Machine-learning estimates, not calculations

According to estimated r2SCAN+rVV10, a hexagonal Zn(0001)/cubic PbTe(111) junction (remark: this method failed a lab check: work of separation) has a W_sep of 0.5 J m⁻².